# Approximate values from a learned model (not calculations)

F₆Li₃Sc [P3̄c1] was studied in ML-DFT-r2SCAN, where its mean electron mass equals 25.0 m_e. CoCu₂GaO₄ [P3̄m1] was studied in ML-r2SCAN+U, where its mean electron mass equals 0.94 m_e. Ca2OSe [Cmcm] was studied in ML-r2SCAN+rVV10, where its mean electron mass equals 0.49 m_e. Within ML-DFT-r2SCAN, Cl₃H₂Na [C2/c] is found to have a mean electron mass of 0.47 m_e. Within ML-r2SCAN+U, Br₄CoNa₂ [P2/m] is found to have a mean electron mass of 32 m_e. Within ML-DFT-r2SCAN, BiI₅O₁₅Rb₂ [Aem2] is found to have a mean electron mass of 1.54 m_e. Within ML-DFT-r2SCAN, Bi₂K₃S₆Y [C2/m] is found to have a mean electron mass of 0.60 m_e. LiTe₂Tm [P3̄m1] was studied in ML-r2SCAN+rVV10, where its mean electron mass equals 0.41 m_e. Within ML-r2SCAN+U+rVV10, Co(NO₃)₂·6H₂O [P1̄] is found to have a mean electron mass of 15.5 m_e. Within ML-DFT-r2SCAN, Zn5O2(PO4)2 [P-1] is found to have a mean electron mass of 0.40 m_e. At₇Bi₂Li [P1̄] was studied in ML-r2SCAN+rVV10, where its mean electron mass equals 0.43 m_e. Mg2ZrTiO6 [C2/m] was studied in ML-DFT-r2SCAN, where its mean electron mass equals 1.79 m_e.